Machine-learning estimates (not calculations).

1. Cs2KFe3F9 (Pm-3m): ML-r2SCAN average electron effective mass 4.0 m0
2. Zn₄MnTe₄S (I4̄, No. 82): ML-r²SCAN+rVV10 average electron effective mass 0.88 m0
3. TiCd₁₂GeF₃₂ (C2/c, No. 15): ML-r²SCAN+rVV10 average electron effective mass 0.68 m0
4. CuAlIF₃ (P1, No. 1): ML-r²SCAN+rVV10 average electron effective mass 0.52 m0
5. calcium bismuth hafnium oxide (Ca₂BiHfO₆) (R3, No. 146): ML-r2SCAN average electron effective mass 2.42 m0
6. C₆H₅FN₂O₂ (P2₁/c, No. 14): ML-r²SCAN+rVV10 average electron effective mass 5.5 m0
7. potassium gallium arsenide (K₂GaAs₂) (P2₁/c, No. 14): ML-r²SCAN+rVV10 average electron effective mass 0.95 m0
8. gallium aluminum phosphide (Ga₇AlP₈) (F4̄3m, No. 216): ML-r2SCAN average electron effective mass 0.39 m0
9. SrCaGeS4 (P21/m): ML-HSE06 with spin-orbit coupling where it matters, over all directions average electron effective mass 0.74 m0
10. lead titanium oxide (PbTiO₄) (I4₁md, No. 109): ML-r2SCAN average electron effective mass 0.46 m0
11. C₁₆H₁₅N₃S₂ (P1̄, No. 2): ML-r²SCAN+rVV10 average electron effective mass 5.7 m0
12. MgB₂C₂N₂ (P3̄m1, No. 164): ML-r2SCAN average electron effective mass 0.53 m0
13. KTlSb₂Te₃Se₃ (P1, No. 1): ML-r²SCAN+rVV10 average electron effective mass 0.41 m0
14. Ag₂BeSiO₄ (I4̄, No. 82): ML-r²SCAN+rVV10 average electron effective mass 0.43 m0
15. α-PbO2-type magnesium fluoride: ML-r2SCAN average electron effective mass 0.52 m0
16. GeTa₂O₇ (Cm, No. 8): ML-r²SCAN+rVV10 average electron effective mass 1.03 m0